Properties predicted by machine learning for known or invented materials (not first-principles results)

- NaSi2N3 [Cmc2_1, no. 36], N vacancy: ML-DD-RSH-CAM (remark: further charges may be stable) (+1/0) defect level above the top of the valence band 4.44 eV
- WCu2S4 [I-42m, no. 121], Co incorporated on the Cu sublattice: ML-HSE06 (remark: further charges may be stable) (+1/0) defect level above the top of the valence band 0.33 eV
- Ag3SbS3 [P2_1/c, no. 14], Sb antisite on the Ag site: ML-DD-RSH-CAM (remark: further charges may be stable) (+1/0) defect level above the top of the valence band 1.23 eV
- Sr2BaNa4K2O6 [P-3m1, no. 164], O vacancy: ML-DD-RSH-CAM (remark: further charges may be stable) (+1/0) defect level above the top of the valence band 4.80 eV
- ZrHfO4 [I4/mmm, no. 139], native Zr interstitial: ML-r2SCAN with HSE06 band edges (remark: further charges may be stable) (+1/0) defect level above the top of the valence band 4.53 eV
- Mg5BaAs4 [P-3m1, no. 164], Nd incorporated on the Ba sublattice: ML-HSE06 (remark: further charges may be stable; 4f levels left out) (+1/0) defect level above the top of the valence band 1.37 eV
- GaCuLa2Se5 [Cmc2_1, no. 36], Nb incorporated on the La sublattice: ML-HSE06 (remark: further charges may be stable) (+1/0) defect level above the top of the valence band 0.54 eV
- ZnLi2SiSe2S2 [C2, no. 5], N incorporated on the Si sublattice: ML-r2SCAN with HSE06 band edges (remark: further charges may be stable) (+1/0) defect level above the top of the valence band 1.35 eV
- K2SrO2 [I4_1/amd, no. 141], native Sr interstitial: ML-HSE06 (remark: further charges may be stable) (+1/0) defect level above the top of the valence band 3.65 eV
- Mg5CdO6 [C2/m], Mn on Mg's site: ML-r2SCAN with HSE06 band edges (remark: further charges may be stable) (+1/0) defect level above the top of the valence band 2.36 eV
- Bi2Cs3Br9 perovskite, Br vacancy: ML-HSE06 (remark: further charges may be stable) (+1/0) defect level above the top of the valence band 2.07 eV
- RhP2 [P2_1/c, no. 14], Ge incorporated on the P sublattice: ML-DD-RSH-CAM (remark: further charges may be stable) (+1/0) defect level above the top of the valence band 0.02 eV
- Ba2OTe [P4/nmm, no. 129], Cr incorporated on the Te sublattice: ML-HSE06 (remark: further charges may be stable) (+1/0) defect level above the top of the valence band 1.52 eV
- C20H14O2 [P-1, no. 2], Br incorporated on the O sublattice: ML-r2SCAN+rVV10 with HSE06 band edges (remark: further charges may be stable) (+1/0) defect level above the top of the valence band 1.43 eV
- ZrS2 [R-3m], F on S's site: ML-HSE06 (remark: further charges may be stable) (+1/0) defect level above the top of the valence band 1.63 eV
- Cs2CaTe2O6 [R-3m, no. 166], Ca antisite on the Te site: ML-DD-RSH-CAM (remark: further charges may be stable) (+1/0) defect level above the top of the valence band 2.77 eV